Properties predicted by machine learning for known or invented materials (not first-principles results)

compound, symmetry, system, functional, remark, result
interface of Sr₀.₅Pb₀.₅Zr₀.₂₅Ti₀.₇₅O₃ with KTaO₃ (substrate: SrTiO₃(001)), -, -, an ML model of a dielectric-dependent hybrid+SOC, this method failed a lab check, VBO (Sr₀.₅Pb₀.₅Zr₀.₂₅Ti₀.₇₅O₃ − KTaO₃) 1.3 eV
AlCu₃Si₂Mo₅, "Fm-3m, no. 225", "neutral missing copper atom (v_Cu), Cu-rich conditions", ML-DFT-PBEsol, -, formation enthalpy 0.9 eV
a-ZrO₂ with a Mn₃Mg metal gate, -, -, ML-DFT-r2SCAN, a learned potential made the glass, W_sep (unrelaxed) 2.2 J m⁻²
Be₂₃Cr₇TiSnN₃₂, "Cm, no. 8", -, ML-DFT-HSE06, -, predicted bandgap 2.2 eV